Estimates, from a fitted model

ML-estimated band gap [eV]:
lanthanum yttrium hydride La₀.₅₁Y₀.₄₉H₃: 2.3
Mg9Cd3Bi2Te15: 1.4
lutetium mercury oxide Lu₂HgO₄: 3.4
TiAl2O8: 3.9
KSb₂ClO₄: 3.3
La0.1Nd9.9Se14O: 2.0
Cu₀.₄B₀.₆GaSeCl: 2.4
gadolinium zirconium copper oxide Gd₂ZrCuO₆: 2.0